{"compound": "SiRuP", "space_group": "P-62m, No. 189", "system": "neutral phosphorus vacancy, in the phosphorus-rich limit", "method": "ML-r2SCAN", "formation enthalpy [eV]": 2.15}
{"compound": "Zn2Mn3N", "space_group": "P4_132, No. 213", "method": "ML-HSE06", "predicted bandgap energy [eV]": 0.00}
{"compound": "Ga2CaO4", "space_group": "Fd-3m, No. 227", "system": "neutral calcium vacancy, in the calcium-rich limit", "method": "ML-r2SCAN", "formation enthalpy [eV]": 9.18}
{"compound": "non-crystalline Si0.72Ta0.23B0.05O2.09", "method": "ML-r2SCAN", "remark": "a learned potential made the glass", "static relative permittivity": 5.70}
{"compound": "Pt2ScYCa4", "space_group": "Pmm2, No. 25", "method": "ML-r2SCAN", "formation energy per atom [eV/atom]": -0.63}
{"compound": "Rh on 6H-SiC(000-1)", "method": "ML-r2SCAN", "interfacial energy σ [J/m^2]": -0.40}
{"compound": "TaBiBaO6", "space_group": "P-31c, No. 163", "system": "gold dopant on an oxygen site", "method": "ML-HSE06", "remark": "further charges may be stable", "ε(−1/0) − Ev [eV]": 2.54}
{"compound": "SrLa2Zn3Sn5Au3", "space_group": "I-4m2", "method": "ML-r2SCAN", "Drude plasma frequency [eV]": 2.85}
{"compound": "Sr4IrSn", "space_group": "C2/c", "method": "ML-r2SCAN", "remark": "without LO-TO splitting", "highest optical phonon frequency at Γ [1/cm]": 165}
{"compound": "amorphous Al41Se27K24Sr8 oxide", "method": "ML-r2SCAN+rVV10", "remark": "a learned potential made the glass", "per-atom formation energy [eV/atom]": -2.43}
{"compound": "calcium sulfide (100) (Fm-3m)/tantalum carbide (100) (Fm-3m) interface, fit 2", "method": "ML-r2SCAN+rVV10", "remark": "this method failed a lab check", "W_sep [J/m^2]": 0.72}
{"compound": "AgLa2SbS5", "space_group": "Cmc2_1, No. 36", "method": "ML-r2SCAN", "ε∞": 9.9}
{"compound": "calcium hafnate/Ba0.5Sr0.5HfO3 heterostructure (substrate: CaSnO3(001))", "method": "an ML model of a dielectric-dependent hybrid+SOC", "remark": "this method failed a lab check", "band offset VBM(CaHfO3) − VBM(Ba0.5Sr0.5HfO3) [eV]": 0.07}
{"compound": "monolayer WSi2N4 on a titanium carbide (100) electrode", "method": "ML-r2SCAN+rVV10", "Wad (unrelaxed) [J/m^2]": 0.40}
{"compound": "In0.25Al0.1875Ga0.5625As/aluminum antimonide heterostructure (substrate: GaAs(001))", "method": "ML-HSE06+SOC", "remark": "this method failed a lab check", "band offset VBM(In0.25Al0.1875Ga0.5625As) − VBM(AlSb) [eV]": -0.73}
{"compound": "CrFeO3", "space_group": "R-3, No. 148", "system": "(01-12) surface, from the bulk band edges", "method": "ML-r2SCAN+U", "IP [eV]": 5.64}
{"compound": "calcium fluoride (110) (Fm-3m) covered by ScAuSn (110) (F-43m), fit 3", "method": "ML-r2SCAN+rVV10 with HSE06 band edges", "band offset VBM(ScAuSn) − VBM(CaF2) [eV]": 6.83}
{"compound": "non-crystalline tantalum lanthanum silicon oxynitride (Ta0.79La0.12Si0.09O1.192N0.762)", "method": "ML-r2SCAN+rVV10", "remark": "a learned potential made the glass", "per-atom formation energy [eV/atom]": -2.41}
{"compound": "SrCaZn3", "space_group": "Cmcm", "system": "(130) surface", "method": "an ML model of the study of adsorption in HSE06 (starting from r2SCAN's structures)", "E_ads of CO (HSE06) [eV]": -0.82}
{"compound": "Th2N2Se", "space_group": "P-3m1, No. 164", "system": "(01-13) surface", "method": "ML-r2SCAN", "IP [eV]": 4.45}
{"compound": "Sn2Al3AuY3", "space_group": "P-4, No. 81", "method": "ML-HSE06", "predicted bandgap energy [eV]": 0.00}
{"compound": "YInI4", "space_group": "C2/m", "system": "(100) surface", "method": "ML-r2SCAN+D4", "surface formation energy [J/m^2]": 0.09}
{"compound": "Ag2VO2(PO4)", "space_group": "P-1", "system": "P and V on each other's sites, charge: 0", "method": "ML-r2SCAN", "antisite pair formation energy (nearby sites) [eV]": 1.82}
{"compound": "Na3CsI4O15", "space_group": "Amm2, No. 38", "method": "ML-r2SCAN", "low-frequency dielectric constant": 7.5}